Cu(111)/LaScO₃(010) interface by ML-r²SCAN+rVV10 with HSE06 band edges => Φ_Bn 3.28 eV
Co(0001)/BP(110) interface by ML-r²SCAN+rVV10 with HSE06 band edges => Φ_Bn 1.26 eV